Values estimated by a neural network for materials that may not exist

TiGe3N5 (space group Pnma) by ML-r²SCAN+rVV10 -> ΔHf -0.50 eV atom⁻¹